# Approximate values from a learned model (not first-principles results)

formula  symmetry  functional  reflectance at 450 nm [%]
Ca2TaZn3Si4  P-4m2  ML-r²SCAN  50.3
AlPt<sub>3</sub>Fe<sub>2</sub>  R-3m, #166  ML-r²SCAN  55.3
Sn<sub>3</sub>CoSc<sub>3</sub>  C2/m, #12  ML-r²SCAN  45.2
BeCo<sub>2</sub>Si<sub>3</sub>  P4mm, #99  ML-r²SCAN  39.1
SnGa<sub>3</sub>Zn<sub>3</sub>ZrCa<sub>8</sub>  Pm, #6  ML-r²SCAN  51.9
OsNiCo<sub>3</sub>Zn<sub>3</sub>  P3, #143  ML-r²SCAN  57.1
SnPd2LuP  P4/nmm, tetragonal  ML-r²SCAN  45.8
AlVW<sub>2</sub>  P4/mmm, #123  ML-r²SCAN  53.9
La<sub>6</sub>CN<sub>3</sub>F<sub>2</sub>  C2/m, #12  ML-r²SCAN  16.6
SnZnPt<sub>6</sub>  P4/mmm, #123  ML-r²SCAN  63.2
Zn<sub>2</sub>In<sub>3</sub>Zr  P-3m1, #164  ML-r²SCAN  63.7
Th<sub>7</sub>Si<sub>4</sub>BIr<sub>3</sub>Pt<sub>2</sub>  P-42m, #111  ML-r²SCAN  48.9
Y6H6Pd2N  C2  ML-r²SCAN  29.9
Rh<sub>2</sub>NbTa  P4/mmm, #123  ML-r²SCAN  60.5
Cr<sub>3</sub>TiHf<sub>3</sub>C<sub>4</sub>  Pm, #6  ML-r²SCAN  45.8
YSc2VO  P4/mmm  ML-r²SCAN  47.9